Machine-learning estimates, not calculations

Crystal  Method  Remark  Result
Na(111)/Pd(111)  ML-estimated r2SCAN+rVV10  -  work of separation per unit area 2.01 J/m^2
MgAg(100)/tetragonal GeO$_2$(100)  ML-estimated r2SCAN+rVV10  this method failed a lab check: work of separation  work of separation per unit area 2.12 J/m^2
Pnma Li3PO4(100) on Pmn21 Cu2HgSiS4(110)  ML-estimated r2SCAN+rVV10  -  work of separation per unit area 0.3 J/m^2
Li(110) on GaPO4(01−12) (berlinite structure)  ML-estimated r2SCAN+rVV10  this method failed a lab check: a work of adhesion's change between two substrates  interface separation energy 2.36 J/m^2
Cmce CoGe2(110) on Pm-3m Ti3AlN(100)  ML-estimated r2SCAN+rVV10  -  work of separation per unit area 3.7 J/m^2
TmMg(100)/Ti$_3$AlC(100)  ML-estimated r2SCAN+rVV10  -  work of separation per unit area 2.64 J/m^2
V$_5$Si$_3$(100)/Nb$_4$N$_5$(001)  ML-estimated r2SCAN+rVV10  -  work of separation per unit area 3.49 J/m^2
Ru$_4$Si$_3$(001)/MgGeP$_2$(110)  ML-estimated r2SCAN+rVV10  this method failed a lab check: work of separation  work of separation per unit area 2.51 J/m^2
I4/mcm CuAl2(101) on P4/mmm FePt(001)  ML-estimated r2SCAN+rVV10  -  work of separation per unit area 4.06 J/m^2
PdCoO$_2$(01$\bar{1}$2)/CoGe(110)  ML-estimated r2SCAN+rVV10  -  work of separation per unit area 2.38 J/m^2
Ta$_2$B(001)/ZrTe(10$\bar{1}$0)  ML-estimated r2SCAN+rVV10  -  work of separation per unit area 1.92 J/m^2
Cu$_2$ZnGeTe$_4$(001)/Li$_3$NbO$_4$(100)  ML-estimated r2SCAN+rVV10  -  work of separation per unit area 0.57 J/m^2